compound; symmetry; functional; result
CaGe3S4; #63; ML-DFT (r2SCAN); electronic part of the relative permittivity (ε_el) 13.1
NaAgMoO4 (sodium silver molybdenum oxide); #74; ML-DFT (r2SCAN); electronic part of the relative permittivity (ε_el) 3.84
rubidium bichromate; #2; ML-hybrid DFT (HSE06); electronic part of the relative permittivity (ε_el) 2.69
Ca3Ta2O8; Pbca; ML-hybrid DFT (HSE06); electronic part of the relative permittivity (ε_el) 3.56
AlO4N; #54; ML-hybrid DFT (HSE06); electronic part of the relative permittivity (ε_el) 2.51
caesium ruthenate; #62; ML-DFT (r2SCAN); electronic part of the relative permittivity (ε_el) 3.10
Y2(CN2)3; R-3c; ML-DFT (r2SCAN); ε_elec from r2SCAN 3.47
LiTiNbO5 (lithium titanium niobium oxide); #62; ML-DFT (r2SCAN); ε_elec from r2SCAN 4.39